Rough figures, taken from calculations and perturbed at random

4H-silicon carbide (space group P6₃mc), C-site N adjacent to N in an interstitial position by approximate HSE06 (remark: N_i can rearrange into a lower defect) -> Eb for N_C[+] + Nᵢ[−] -> (N_C-Nᵢ)[0] (positive if bound) 1.96 eV
HfZrO4 (space group Pc), F on O's site next to a vacancy of O, an ordered alloy by approximate HSE06 -> Eb for EF at the CBM (positive if bound) 1.03 eV
quartz (silica) (space group P3₂21), Si-site P adjacent to a vacant Si site by approximate HSE06 (remark: P_Si–v_Si(-3) may not be converged; v_Si(-4) may not be converged) -> Eb for P_Si[+] + Vac_Si[4−] -> (P_Si-Vac_Si)[3−] (positive if bound) 4.27 eV
Ni (nickel), Bᵢ diffusion by approximate r2SCAN -> E_mig for 3D diffusion 1.48 eV
h-boron nitride, N-site C adjacent to B-site Mg by approximate HSE06 -> Eb for C_N[0] + Mg_B[+] -> (C_N-Mg_B)[+] (positive if bound) 0.61 eV
monoclinic hafnia (space group P2₁/c), O-site N adjacent to Li in an interstitial position by approximate HSE06 (remark: some electrons of N_O–Li_i(-2) may be the host's own; some electrons of Li_i(-1) may be the host's own) -> Eb for EF at the CBM (positive if bound) 0.09 eV
GaN (gallium nitride), Ga-site Cd adjacent to Ga-site Li by approximate HSE06 (remark: the host may rearrange around Cd_Ga–Li_Ga(0)) -> Eb for Cd_Ga[0] + Li_Ga[0] -> (Cd_Ga-Li_Ga)[0] (positive if bound) 0.98 eV
AlAs (aluminum arsenide), Nᵢ diffusion, charge state -1 by approximate r2SCAN -> E_mig for 3D diffusion 1.66 eV
cuprite copper(I) oxide (space group Pn-3m), Beᵢ diffusion, charge state +2 by approximate r2SCAN (remark: In r2SCAN a form with the displaced host atom further from the guest, or the host further rearranged, lies up to 0.1 eV below the lowest compact form; The lowest form's or the saddle's largest moves, in the smaller cell and then in HSE06, add up to over 0.8 Å, so HSE06's value is less sure) -> E_mig for 3D diffusion 0.16 eV
rutile tin dioxide (space group P4₂/mnm), Sn-site Al adjacent to Sn-site Ga by approximate HSE06 -> charge-state transition level (−/2−) referenced to the VBM 1.25 eV
alpha-aluminum oxide, O-site N adjacent to H in an interstitial position by approximate HSE06 -> charge-state transition level (0/2−) referenced to the VBM 7.1 eV
β-silicon nitride, N-site O adjacent to O in an interstitial position by approximate HSE06 -> charge-state transition level (−/3−) referenced to the VBM 5.69 eV
bixbyite indium(III) oxide (space group Ia-3), In-site Mg adjacent to F in an interstitial position by approximate HSE06 (remark: Mg_In–F_i can rearrange into a lower defect; F_i can rearrange into a lower defect) -> Eb for Mg_In[−] + Fᵢ[0] -> (Mg_In-Fᵢ)[−] (positive if bound) 0.44 eV
garnet YAG (space group Ia-3d), Siᵢ diffusion, charge state +4 by approximate HSE06 -> E_mig for 3D diffusion 2.05 eV
CdTe (cadmium telluride), Brᵢ diffusion, charge state +1 by approximate r2SCAN -> E_mig for 3D diffusion 0.49 eV
alpha-quartz germania (space group P3₁21), Ge-site Hf adjacent to Ge-site Y by approximate HSE06 (remark: Hf_Ge–Y_Ge(-1) is lower with its parts further apart; Y_Ge can rearrange into a lower defect) -> Eb for Hf_Ge[0] + Y_Ge[−] -> (Hf_Ge-Y_Ge)[−] (positive if bound) -0.24 eV
zinc blende ZnS (space group F-43m), vacant S site adjacent to H in an interstitial position by approximate HSE06 -> Eb for Vac_S[2+] + Hᵢ[+] -> (Vac_S-Hᵢ)[3+] (positive if bound) -0.5 eV
zircon-type hafnium silicate (space group I4₁/amd), Snᵢ diffusion, charge state +4 by approximate HSE06 -> migration energy barrier along the [0 0 1] direction 1.36 eV
cubic Sc2O3 (space group Ia-3), Mg on Sc's site next to a vacancy of O by approximate HSE06 -> Eb for neutral defects (positive if bound) 4.31 eV
AlN (aluminum nitride), Al-site Li adjacent to Al-site Zn by approximate HSE06 -> Eb for neutral defects (positive if bound) 0.38 eV
NiSi (space group Pnma), N migration by the interstitial mechanism, orthorhombic by approximate r2SCAN -> migration energy barrier along the [1 0 0] direction 0.65 eV
monoclinic ZrO2 (space group P21/c), Nb on Zr's site next to interstitial F by approximate HSE06 (remark: Nb_Zr–F_i can rearrange into a lower defect; F_i can rearrange into a lower defect) -> Eb for Nb_Zr[+] + Fᵢ[−] -> (Nb_Zr-Fᵢ)[0] (positive if bound) -0.02 eV
hexagonal lanthana (space group P-3m1), La-site Al by approximate HSE06 -> charge-state transition level (0/−) referenced to the VBM 4.55 eV
ZnO (zinc oxide), O-site Cl adjacent to Zn-site Cu by approximate HSE06 -> charge-state transition level (+/0) referenced to the VBM 1.96 eV